Output of a DFT surrogate for possibly hypothetical materials (not calculations)

Formula; Symmetry; System; Functional; Remark; Ionization potential (IP) [eV]
(001)-oriented RbH₂PO₂ surface; Pnma; from the bulk band edges; ML-r²SCAN; -; 6.06
(001)-oriented RbGaF₄·2H₂O surface; C2/c; from the bulk band edges; ML-HSE; -; 9.09
(311)-oriented PrOTe surface; Cmce; from the bulk band edges; ML-HSE; 4f levels left out; 4.23
(111)-oriented Sr₂MnH₆ surface; Fm3̄m; from the bulk band edges; ML-HSE; -; 3.24
(101̄4)-oriented BaSn₄(AsO₄)₆ surface; R3̄; from the bulk band edges; ML-r²SCAN; -; 8.23
(210)-oriented K₂Na₄Co₂O₅ surface; P4₂/mnm; from the bulk band edges; ML-r2SCAN+U; -; 2.74
(112)-oriented CsGaPo₂ surface; I4/mcm; from the bulk band edges; ML-HSE; -; 4.55
(110)-oriented MgLaCoO₄ surface; I4mm; from the bulk band edges; ML-HSE; -; 6.81